{"formula": "Hf3RhCo2Al3", "sg": "P-62m", "xc": "ML-r2SCAN", "interband ε2 (1 eV)": 23}
{"formula": "Hf2Ti3Ga10Cu5", "sg": "P-3m1", "xc": "ML-r2SCAN", "interband ε2 (1 eV)": 33}
{"formula": "Mn4Rh3Pt", "sg": "Pmmm, #47", "xc": "ML-r2SCAN", "interband ε2 (1 eV)": 29}
{"formula": "WPt4In2Ga", "sg": "P4/mmm, #123", "xc": "ML-r2SCAN", "interband ε2 (1 eV)": 31}